# Properties predicted by machine learning for materials that may not exist

| Compound | Symmetry | Theory | DOS at EF [per eV per atom] |
|---|---|---|---|
| Ca₂PtSi | No. 38 | ML-r2SCAN | 0.514 |